formula & space group & method & remark & result \\
\hline
ThZnAsN & R$\bar{3}$m, rhombohedral & ML-r²SCAN+rVV10 & - & predicted band gap 0.96 eV \\
Zn contact on 3C-SiC(001) & - & ML-r²SCAN with HSE06 band edges & this method failed a lab check & electron barrier 0.44 eV \\